Approximate values: calculated results with some random noise added.

Note on substitutional Bi on the P site at the In0.5Al0.5P/In0.5Ga0.5P(001) interface (1.55×10¹⁴ atoms/cm²): segregation energy (from the interior of In0.5Ga0.5P) with approximate r2SCAN meta-GGA is 0.04 eV.
Question: For the Si0.5Ge0.5/Si(001) heterojunction with Al on an interfacial Ge or Si site (1.69×10¹⁴ atoms/cm²) (remark: the alloy is an ordered stand-in), what is the segregation energy (from the interior of Si0.5Ge0.5) in approximate HSE06 hybrid DFT? Answer: 0.0 eV.
The approximate r2SCAN meta-GGA number for the segregation energy (from the interior of GaAs) of a substitutional Be impurity (Ga or In site) at the In0.5Ga0.5P/GaAs(001) interface (1.56×10¹⁴ atoms/cm²) is about 0.0 eV.
The predicted segregation energy (from the interior of GaAs) for a substitutional Si impurity (Al or Ga site) at the AlAs/GaAs(001) interface (0.78×10¹⁴ atoms/cm²), using approximate r2SCAN meta-GGA, is about 0.09 eV.
At the approximate r2SCAN meta-GGA level, the segregation energy (from the interior of Si) for interstitial H at the Ge/Si(001) interface (1.69×10¹⁴ atoms/cm²) is 0.0 eV.
Within the approximate r2SCAN meta-GGA approximation, the segregation energy (from the interior of InP) for a substitutional N impurity (As or P site) at the In0.5Al0.5As/InP(001) interface (1.43×10¹⁴ atoms/cm²) takes the value about -0.3 eV.
The segregation energy (from the interior of GaN) obtained with approximate r2SCAN meta-GGA for an interstitial chlorine atom at the interface of AlN grown on (0001)-oriented GaN (2.85×10¹⁴ atoms/cm²) is about -0.29 eV.
The approximate r2SCAN meta-GGA result for the segregation energy (from the interior of Si) of zinc occupying the silicon site at the interface of GaP grown on (001)-oriented silicon (0.84×10¹⁴ atoms/cm²) is -1.29 eV.
For a substitutional Be impurity (Ga or In site) at the In0.25Ga0.75As/GaAs(001) interface (1.56×10¹⁴ atoms/cm²), the segregation energy (from the interior of GaAs) expected from approximate HSE06 hybrid DFT is about -0.1 eV.
